Machine-learning estimates, not calculations

ML-estimated DFT-HSE06 predicts that a complex of potassium at an interstitial site and silicon at the tungsten position (K(i)–Si(W)) in tungstenite (WS2) (space group P63/mmc) has a pairing energy for Fermi energy at the conduction band edge (positive means attraction) of 1.25 eV. ML-estimated DFT-HSE06 predicts that a complex of nickel at an interstitial site and a substitutional germanium impurity (Ni(i)–Ge(Si)) in Si has a pairing energy for Fermi energy at the conduction band edge (positive means attraction) of -0.07 eV. estimated DFT-HSE06 predicts that N on As's site next to a vacancy of B in cubic BAs (space group F-43m) has a pairing energy for Fermi energy at mid-gap (positive means attraction) of 1.11 eV. ML-estimated DFT-HSE06 predicts that a complex of zirconium at the germanium position and carbon at the germanium position (Zr(Ge)–C(Ge)) in rutile GeO2 has a pairing energy for neutral defects (positive means attraction) of 0.41 eV.